Approximate values from a learned model for known or invented materials (not first-principles results):

When La2Co2IrC in Immm is calculated with ML-DFT (r2SCAN), the largest on-site spin moment (sphere-integrated) is 1.01 μB.
We ran ML-r²SCAN+U+rVV10 on Tl2NiCl4 in P21/m and found that its largest on-site spin moment (sphere-integrated) is 1.59 μB.
We ran ML-DFT (r2SCAN) on CuCoY₄ in R3m and found that its largest on-site spin moment (sphere-integrated) is 1.08 μB.
We ran ML-r²SCAN+U on LiCoCrO4 in C2/c and found that its largest on-site spin moment (sphere-integrated) is 1.91 μB.
When Na₂CrCO₇P in P2₁/m is calculated with ML-r²SCAN+U, the largest on-site spin moment (sphere-integrated) is 2.43 μB.
We ran ML-DFT (r2SCAN) on Ga₂Eu in Imma and found that its largest on-site spin moment (sphere-integrated) is 6.89 μB.
We ran ML-DFT (r2SCAN) on N8NiAl3 in P63mc and found that its largest on-site spin moment (sphere-integrated) is 0.81 μB.
When Rb4GaOsO6 in C2/m is calculated with ML-DFT (r2SCAN), the largest on-site spin moment (sphere-integrated) is 1.09 μB.
When BrCoS₂O₈ in P2₁/c is calculated with ML-r²SCAN+U, the largest on-site spin moment (sphere-integrated) is 2.98 μB.
When NiSb₂F₈ in P2₁/m is calculated with ML-r²SCAN+U, the largest on-site spin moment (sphere-integrated) is 1.73 μB.
We ran ML-DFT (r2SCAN) on VCo2Ti6 in C2/m and found that its largest on-site spin moment (sphere-integrated) is 1.12 μB.
When Co₄CaB₄ in P4₂/n is calculated with ML-DFT (r2SCAN), the largest on-site spin moment (sphere-integrated) is 0.49 μB.